Estimates for ideal, clean interfaces

ML-r2SCAN+rVV10 gives P63/mmc Tc(10-11) on Pnma TcP3(100) (remark: this method failed a lab check: work of separation) a W_sep of 4.12 J m⁻².
ML-r2SCAN+rVV10 gives the HfS2(0001)/Sr2NI(0001) interface a W_sep of 0.16 J m⁻².
ML-r2SCAN+rVV10 predicts that fluorite-type NiSi2(110) with a Hf(0001) overlayer (remark: this method has passed no lab check, and failed one on pairs that react) has a W_sep of 4.04 J m⁻².
ML-r2SCAN+rVV10 gives monazite-type LaPO4(010) with a Hf(0001) overlayer (remark: this method failed a lab check: a work of adhesion's change between two substrates) a W_sep of 1.03 J m⁻².
ML-r2SCAN+rVV10 predicts that the SrMg(111)/Mo2N(001) interface has a W_sep of 2.27 J m⁻².
ML-r2SCAN+rVV10 gives the NbB(010)/ZrS2(0001) interface (remark: this method failed a lab check: work of separation) a W_sep of 2.4 J m⁻².
ML-r2SCAN+rVV10 gives Pm-3m LuMg(110) on P4/mbm Hf3Ge2(110) a W_sep of 3.38 J m⁻².
ML-r2SCAN+rVV10 gives the Pd(100)/CaF2(110) interface (remark: this method failed a lab check: work of separation) a W_sep of 0.63 J m⁻².
ML-r2SCAN+rVV10 gives P-3m1 SrZn2P2(10-11) on R-3m NaLuS2(10-14) a W_sep of 0.89 J m⁻².
ML-r2SCAN+rVV10 gives TaN-terminated TaN(10−11) (tungsten carbide type) with an AgMg(110) overlayer (remark: this method has passed no lab check, and failed one on pairs that react) a W_sep of 2.39 J m⁻².
ML-r2SCAN+rVV10 gives the Mg(0001)/K2PdCl4(100) interface (remark: this method failed a lab check: work of separation) a W_sep of 0.46 J m⁻².
ML-r2SCAN+rVV10 gives P63/mmc InGaO3(10-10) on P42/mnm MgF2(110) a W_sep of 0.62 J m⁻².
ML-r2SCAN+rVV10 predicts that the Bi2GeTe4(0001)/PtF4(100) interface has a W_sep of 0.77 J m⁻².
ML-r2SCAN+rVV10 predicts that Fm-3m Co(111) on P63/mmc WSe2(0001) (remark: this method failed a lab check: work of separation) has a W_sep of 0.92 J m⁻².
ML-r2SCAN+rVV10 gives the PdGe(101)/FeNi(100) interface a W_sep of 3.52 J m⁻².
ML-r2SCAN+rVV10 gives the Pt3Te4(0001)/Na(100) interface a W_sep of 0.92 J m⁻².